Values estimated by a neural network:

orthorhombic UTi$_2$Ge$_2$ in Fddd, orthorhombic by ML-r2SCAN => predicted E$_g$ 0.0 eV